These calculated values have been blurred a little, so none is exact.

We consider Cl on S's site next to a vacancy of S in 2H-MoS2 (P63/mmc), for which the approximate r2SCAN trap level E_t − E_v (0/-1) is about 0.91 eV.
If approximate r2SCAN is used for V_Mo-mediated W_Mo diffusion in bcc Mo (#229), the resulting vacancy formation energy (VFE) is about 2.6 eV.
The approximate r2SCAN (VASP, relaxed) value of the shift in the Schottky barrier for electrons for C_Si at the a-Ti0.33Si0.67/Si contact (sample 3, plane 1, site 2, neighbours: 1 Ti, 4 Si) is about 0.17 eV.
The entry for Imm2 Cu2GeTe3(010) on F-43m GaSb(110) (remark: this method failed a lab check: a barrier's change between two metals on one substrate) records the approximate r2SCAN+rVV10 with HSE06 band edges n-type Schottky barrier height as 0.72 eV.
For the trap level E_t − E_v (0/-1) for an Al atom occupying a Sc lattice site paired with a F atom occupying an O lattice site in cubic Sc2O3, the approximate HSE06 value is 5.72 eV.
